Values estimated by a neural network for real and hypothetical materials:

With ML-DFT-r2SCAN, we obtain for Ti4WMn5 (P4/mmm) an estimated band gap E_g of 0.00 eV.